crystal & space group & theory & remark & predicted absorption onset relative to the band gap [eV] \\
\hline
C$_{16}$H$_{30}$Si$_{2}$ & P6$_{3}$/mmc & ML-r2SCAN+rVV10 shifted to the HSE06 gap & - & 0.10 \\
ordered SrSmGa$_{0.75}$Al$_{0.25}$O$_{4}$ & P1 & ML-r2SCAN shifted to the HSE06 gap & 4f levels left out & 0.32 \\
Zr3O3N2 & Cmc21 & ML-r2SCAN shifted to the HSE06 gap & - & 0.16 \\
SbF$_{5}$ & I4/m & ML-r2SCAN+rVV10 shifted to the HSE06 gap & - & 0.31 \\
Ba$_{3}$LaMn$_{4}$O$_{8}$ & Pmc2$_{1}$ & ML-r2SCAN shifted to the HSE06 gap & - & 0.48 \\
CaSrH3Br & P3m1 & ML-r2SCAN shifted to the HSE06 gap & - & 0.55 \\
Pb3TeO4I2 & Amm2 & ML-r2SCAN shifted to the HSE06 gap & - & 0.43 \\
SrMnH$_{9}$ & P1 & ML-r2SCAN shifted to the HSE06 gap & - & 0.36 \\